Rough figures, taken from calculations and perturbed at random

Compound, Symmetry, System, Theory, Remark, Result
bulk 2H-MoS2, -, "interstitial Mg diffusion, doubly positive", approximate hybrid DFT (HSE06), -, ΔE_m for migration in the (0 0 1) plane 0.81 eV
monoclinic ZrO2, -, "interstitial vanadium diffusion, doubly positive, unpaired electrons: 3", approximate DFT (r2SCAN), -, migration barrier along [1 0 1] 2.1 eV
zircon-type ZrSiO4, -, "interstitial Ge diffusion, net charge +4", approximate hybrid DFT (HSE06), "r2SCAN's barrier changed by +0.51 eV from the smaller supercell to the larger, so it may not be converged in the cell's size", migration barrier along [0 0 1] 1.71 eV
InP, F-43m, "Fe migration by the vacancy mechanism, zinc-blende, on In's site, paired with a vacancy of In, charge -3, unpaired electrons: 5", approximate DFT (r2SCAN), -, E_mig for 3D diffusion 1.61 eV
zinc blende ZnS, -, "vacancy-mediated N diffusion on the S sublattice, singly positive", approximate DFT (r2SCAN), -, E_mig for 3D diffusion 2.46 eV
anatase TiO2, -, "interstitial vanadium diffusion, net charge +5", approximate DFT (r2SCAN), -, E_mig for 3D diffusion 1.7 eV
HfO2, Pca21, "F migration by the interstitial mechanism, polar orthorhombic, charge -1", approximate DFT (r2SCAN), -, migration barrier along [1 0 0] 0.5 eV
hcp Co, -, vacancy-mediated Ag diffusion on the Co sublattice, approximate DFT (r2SCAN), -, ΔE_m for migration in the (0 0 1) plane 0.44 eV